crystal, symmetry, theory, remark, highest zone-center phonon frequency [cm-1]
Ag2B2SeS3, C2, ML-r2SCANh, without LO-TO splitting, 663